Estimates, from a fitted model

Columns: ML-estimated forbidden gap [eV]; ML-estimated thermal conductivity [W/(m K)]; ML-estimated melting point [kelvins]; ML-estimated highest optical phonon frequency [THz]
CsSmMgO3 = 5.03 1.7 1796 18.7
Ba4Ga4SiO0.97Se11.03 = 2.70 0.73 1258 17.4
In0.74Ga0.26P = 1.66 16 1300 10.5
Sn0.96Co0.01Mo0.0294Zr0.0006O2 = 3.72 43 2036 24.1
CsCr5Se8 = 0.78 1.5 1432 8.89
BaMgSiS4 = 4.20 1.2 1462 17.3
BN0.97S0.03 = 5.64 150 1910 40.1
KB3Sb2O10 = 4.25 3.7 1344 40.9